| compound | space group | case | theory | result |
|---|---|---|---|---|
| Pr3RhTe4 | P32 | - | ML-r²SCAN+rVV10 | average LTC at 300 K excluding isotope scattering, from r2SCAN Boltzmann transport calculations 0.97 W/m·K |
| K2MgSnO4 | I-4 | (100) face | ML-r2SCAN meta-GGA | surface formation energy 0.81 J/m2 |
| GdP2 | P6/mmm | (10-11) surface | ML-RPBE | energy of nitrogen adsorption with the revised Perdew–Burke–Ernzerhof (RPBE) functional 0.18 eV |
| In2GeI2 | R-3m | (0001) surface | ML-r²SCAN+D4 | ionisation energy 5.29 eV |